ML estimates for known or invented materials:

- ordered In0.5Al0.5Sb [R3m, no. 160], Ge(Sb), at the defect's most favorable μ limit: ML-r2SCAN+rVV10 with HSE06 band edges (remark: further charges may be stable) formation energy for EF in the middle of the band gap 0.07 eV
- Ti4SbO2 [Cmcm]: ML-DFT-r2SCAN bulk modulus B0 157 GPa
- Ga2Hf5N3 [R-3m, no. 166]: ML-DFT-r2SCAN bulk modulus B0 185 GPa
- Ti9Ga2Al [P4/mmm, no. 123]: ML-DFT-r2SCAN shear modulus G 67 GPa
- UPa2ZnSnO10 [Imma, no. 74]: ML-DFT-r2SCAN hole effective mass mp* 3.3 m₀
- CoHf2O5 [Cmc21, no. 36], (110) slab: ML-DFT-r2SCAN VBM depth below vacuum 4.97 eV
- Nb2CrO8 [Pbcm, no. 57], H(i): ML-DD-RSH-CAM (remark: further charges may be stable) (+/0) level relative to the valence band maximum 2.43 eV
- Pd2Y3 [Cmcm], (100) surface: ML-DFT-r2SCAN E_vac − EF 3.19 eV
- CdBe3Se4 [I-42m, no. 121], As(Se): an ML model of the study of a defect (r2SCAN+rVV10, against HSE06's band edges, with one trapped carrier's self-interaction removed) (remark: further charges may be stable) defect formation energy E_f (EF at midgap, most favorable chemical potentials) 0.43 eV
- CuAu2O4 [I41/a]: ML-r2SCAN+U bulk modulus B0 128 GPa
- Si7AlSe20 [Cm, no. 8], (010) slab: ML-r2SCAN+rVV10 E_surf 0.17 J/m2
- MgS/MgSeTe (75% Te) heterostructure, pseudomorphic on GaAs0.125Sb0.875(001): ML-HSE06+SOC (remark: this method failed a lab check) conduction band discontinuity ΔEc (positive if higher in MgSe0.25Te0.75) 0.29 eV
- Bi2TiO5 [P21/c, no. 14]: ML-r2SCAN+rVV10 predicted bandgap energy 3.18 eV
- a-SiO2/Co3Ni interface: ML-DFT-r2SCAN (remark: a learned potential made the glass) rigid work of separation 0.91 J/m2
- a-ZrO2/crystalline Os3Tc interface, interfacial oxygen 4.5 nm⁻²: ML-DFT-r2SCAN (remark: a learned potential made the glass) rigid work of separation 2.11 J/m2
- BaB4Si5O17 [P21/m], Be on B's site: ML-r2SCAN with HSE06 band edges (remark: further charges may be stable) (0/-) level relative to the valence band maximum 1.94 eV
- Sr2CaN2 [Ibam], (101) surface, from the bulk band edges: ML-DFT-HSE06 VBM depth below vacuum 2.30 eV
- LiMgAs [P-6m2], Mg on Li's site: ML-r2SCAN+rVV10 with HSE06 band edges (remark: further charges may be stable) (+/0) level relative to the valence band maximum 1.40 eV
- amorphous Ni53Mg47 oxide: ML-DFT-r2SCAN (remark: a learned potential made the glass) zero-frequency dielectric constant 11.3
- KScO2 [R-3m, no. 166], (10-14) slab: ML-DFT-r2SCAN VBM depth below vacuum 4.04 eV
- H34PbC24N2O11 [Cm, no. 8]: ML-DFT-HSE06 predicted bandgap energy 4.40 eV
- ScTe2 [I-42d, no. 122]: ML-DFT-r2SCAN mean κ_lat at room temperature with no phonon–isotope scattering (r2SCAN phonon BTE) 0.99 W/(m·K)
- Cu2HgSiTe4(001)/KCl(100) interface: ML-r2SCAN+rVV10 with HSE06 band edges valence band discontinuity ΔEv (positive if higher in Cu2HgSiTe4) 3.28 eV
- AgAlS2(103)/SnS(100) interface: ML-r2SCAN+rVV10 with HSE06 band edges valence band discontinuity ΔEv (positive if higher in AgAlS2) -1.31 eV